Machine-learning estimates, not calculations

ML-predicted hybrid DFT (HSE06) gives a defect pair of a tungsten-on-aluminum substitution and a molybdenum-on-aluminum substitution in AlN (remark: shallow levels aren't counted) a (4+/3+) defect level above the top of the valence band of 1.12 eV.

estimated hybrid DFT (HSE06) gives a defect pair of a substitutional tin dopant and a substitutional selenium dopant in Ge a pairing energy (positive means attraction) for neutral defects of 0.19 eV.

surrogate hybrid DFT (HSE06) gives a defect pair of a silicon-on-oxygen substitution and a nitrogen-on-oxygen substitution in monoclinic ZrO2 a pairing energy (positive means attraction) for (N(O)-Si(O))³⁻ from N(O)⁻ + Si(O)²⁻ of -0.28 eV.

ML-predicted hybrid DFT (HSE06) predicts that a defect pair of a titanium-on-gallium substitution and a copper-on-gallium substitution in GaAs (remark: shallow levels aren't counted) has a (0/-) defect level above the top of the valence band of 0.22 eV.